# Estimates from a network trained on simulations for real and hypothetical materials (not calculations)

We ran ML-r2SCAN+rVV10 with HSE06 band edges on Imma Zn2SnO4(100) [spinel (110)] on I-42m Cu2HgGeS4(001) and found that its valence band offset (Zn2SnO4 relative to Cu2HgGeS4) is -1.58 eV.

We ran ML-r²SCAN on a (100) slab of AuBeBr12CoCuFr2 (#2) and found that its ionization energy is 6.57 eV.

When Sr2CaF6 (P1) is calculated with ML-HSE06, the estimated band-gap energy is 9.10 eV.

We ran ML-r2SCAN+rVV10 on a film of Mo3Ge(110) on Cu2O(110) (remark: this method failed a lab check) and found that its separation work is 3.73 J/m².

We ran ML-HSE06 on Al2BInLa4O12 (#12) and found that its optical dielectric constant is 4.07.

When Im-3m W(110) on P6422 TaSi2(10-10) is calculated with ML-r2SCAN+rVV10 (remark: this method failed a lab check), the separation work is 4.89 J/m².

When a (01-11) slab of Mg3N4Ta2 (#164) is calculated with ML-PBEsol, the surface formation energy is 1.21 J/m².

We ran ML-r²SCAN on the (101) surface of Zr3AsSe (Pnma) and found that its surface formation energy is 1.18 J/m².

We ran ML-r²SCAN on tungsten-copper-tantalum-silicon glass (50 at.% W, 29 at.% Cu, 15 at.% Ta and 6 at.% Si) (remark: a learned potential made the glass; the modulus is about 15% above a fully relaxed glass's) and found that its Young modulus is 177 GPa.

We ran ML-r2SCAN+U on iron(II) diphosphate (#12) (at 300 K) and found that its lattice thermal conductivity without isotope scattering is 2.86 W/m-K.

When Al17.2Ge16.8Sr3.4O62.7 glass is calculated with an ML model of a learned potential, the density (d) is 3.39 g/cm3.

We ran ML-r²SCAN on AsGeS2Sc4 (#10) and found that its modulus of rigidity (G) is 63 GPa.

We ran ML-r²SCAN on Ti3Au on Si(001) and found that its interfacial energy is 0.09 J/m².

When Ta12.5Ti11.2Te4.7Si2.8O68.8 glass is calculated with ML-r2SCAN with HSE06's shift (remark: a learned potential made the glass; this method failed a lab check), the estimated Eg (Tauc) is 4.13 eV.

We ran ML-r2SCAN+rVV10 on a film of W2C(101) on YF3(010) (remark: this method failed a lab check) and found that its separation work is 0.92 J/m².

We ran ML-r2SCAN with HSE06 band edges on interstitial hydrogen (H_{i}) in Mg3N3Y (#194) (remark: further charges may be stable) and found that its donor level (+/0) above Ev is 2.42 eV.

When a (210) slab of Ba3In2 (#96) is calculated with ML-r²SCAN, the surface formation energy is 0.47 J/m².

We ran ML-r2SCAN+rVV10 on a film of InBi(102) on NiAs(10-10), lattice match 2 (remark: this method failed a lab check) and found that its separation work is 0.98 J/m².

We ran ML-r²SCAN on Mg2O4Pt (#91) and found that its modulus of rigidity (G) is 66 GPa.

We ran ML-r2SCAN with HSE06's shift on Al22.6Si10.4Zr4.1O62.9 glass (remark: a learned potential made the glass; this method failed a lab check) and found that its estimated Eg (Tauc) is 5.71 eV.

When an iodine-on-tellurium substitution (I_{Te}) in IrSbTe (#198) is calculated with ML-DD-RSH-CAM (remark: further charges may be stable), the donor level (+/0) above Ev is 1.16 eV.

When arsenic-antimony-tellurium glass (10 at.% As, 18 at.% Sb and 72 at.% Te) is calculated with ML-r2SCAN+D3 (remark: a learned potential made the glass), the formation energy is 0.06 eV/atom.

When La16.3Ti10Sc5.9Zr4.8O63 glass is calculated with ML-r2SCAN+rVV10 (remark: a learned potential made the glass), the Young modulus is 102 GPa.

When As6Ge5Se25 (#148) is calculated with ML-G0W0 with spin-orbit coupling, the estimated band-gap energy is 2.34 eV.

When the KTaxSb1−xO3 (x = 0.25)/YScO3 heterojunction grown on Ba0.5Pb0.5SnO3(001) is calculated with an ML model of a dielectric-dependent hybrid + SOC (remark: this method failed a lab check), the valence band offset (KTa0.25Sb0.75O3 relative to YScO3) is -0.33 eV.

We ran ML-r²SCAN on a (113) slab of BHfIrRu2 (#123) and found that its work function φ is 4.64 eV.

We ran ML-r²SCAN on a Ga3Hf/a-HfO2 stack (remark: a learned potential made the glass; this method failed a lab check) and found that its effective work function of the metal on the dielectric is 3.83 eV.

We ran ML-r2SCAN+rVV10 with HSE06 band edges on Rb2PtC2(10-10) on top of GaSb(110), lattice match 2 and found that its valence band offset (Rb2PtC2 relative to GaSb) is 0.62 eV.

When As2BKO8Sr (#9) is calculated with ML-r2SCANh, the optical dielectric constant is 2.61.

When Zn(0001) on AlPO4(10−12) is calculated with ML-r2SCAN+rVV10 with HSE06 band edges, the n-type SBH is 2.43 eV.

When a (001) slab of Be8CaP6 (#14) (from the bulk band edges) is calculated with ML-r²SCAN, the ionization energy is 4.38 eV.

We ran ML-GW (G0W0@r2SCAN) on CsGaSe4Th (#2) and found that its estimated band-gap energy is 3.55 eV.